The numbers that follow are not calculations or measurements: all are machine-learned estimates of what the specified method would give. Some random noise has been added.

Checked the ML-r2SCAN dopant segregation energy for an extra Fe atom between lattice sites in the interfacial region of amorphous Ta0.7Ga0.3O2.2/Si(001) (remark: an idealized interface; a learned potential made the glass) and got 0.1 eV.
Going by ML-r2SCAN, the segregation energy (minimum dopant energy over interface sites minus its energy within the semiconductor) for the Au_i defect at the Ge(111) face beneath a layer of La (remark: an idealized interface) should be -4.37 eV.
For substitutional Sn on the Ge site at the interface that Ge(001) forms with amorphous Ho0.7Si0.3O1.41N0.16 (remark: an idealized interface; a learned potential made the glass), ML-r2SCAN gives the segregation energy as -0.1 eV.
The ML-r2SCAN result for the interface segregation energy (lowest-energy interface site minus semiconductor bulk site) of the amorphous AlO1.29N0.14/Si(001) interface with Ga on a host lattice site (remark: an idealized interface; a learned potential made the glass) is about -0.43 eV.
Modelling an extra Au atom between lattice sites located at the Si(001)/amorphous Sc0.6La0.4O1.5 boundary (remark: an idealized interface; a learned potential made the glass) with ML-r2SCAN, one finds that the bulk-to-interface transfer energy (dopant energy at the best interface site minus that in the semiconductor) is about -1.0 eV.
The ML-r2SCAN result for the segregation energy (final minus initial energy as the dopant leaves the semiconductor interior for the best interface site) of VGe2 (CrSi2 type) on Si(111) with the Zn_Si substitutional defect at the interface (remark: an idealized interface) is -2.3 eV.
For the Bi-on-Si substitution at an interface site in the MnSi/SiGe(001) stack (remark: an idealized interface), the ML-r2SCAN best-site segregation energy (interface minus semiconductor interior) is -0.6 eV.
In the case of the W interstitial where Ga meets Si(001) (remark: an idealized interface), the interface segregation energy (lowest-energy interface site minus semiconductor bulk site) from ML-r2SCAN is about -1.8 eV.
